Estimates for ideal, clean interfaces

| Crystal | Method | Remark | W_sep [J/m^2] |
|---|---|---|---|
| Fm-3m Ag (100)/F-43m TaRuSb (110) | estimated r²SCAN+rVV10 | this method failed a lab check: work of separation | 2.3 |
| R32 Ni3S2 (10-11)/Cmce BaB2Se6 (001) | estimated r²SCAN+rVV10 | this method failed a lab check: work of separation | 0.42 |